Properties predicted by machine learning for materials that may not exist (not first-principles results).

Compound  Space group  System  Functional  Result
orthorhombic SnBiAgS4  Imma  -  ML-DFT-r2SCAN  hole effective mass along c 0.9 m_0
rhombohedral ordered ScTe0.5S0.5  R-3m  -  ML-DFT-r2SCAN  L* 67
orthorhombic calcium titanium sulfide  Pnma  (100) surface  ML-DFT-r2SCAN  estimated surface band gap 0.5 eV
ScCu4Ga2  R-3m  -  ML-DFT-r2SCAN  bulk modulus of elasticity 113 GPa
K2SrY3Cu3Si9  Fmmm  -  ML-DFT-r2SCAN  longitudinal speed of sound 5.9 km s⁻¹
tetragonal CoOsNb2  P4/mmm  -  ML-DFT-r2SCAN  elastic constant C33 332 GPa
tetragonal BiSrCs  P4/nmm  -  ML-r2SCAN+rVV10  hole effective mass along c 2.2 m_0
RbDyMo2O8  P2/c  -  ML-DFT-r2SCAN  highest polar LO phonon frequency 969 1/cm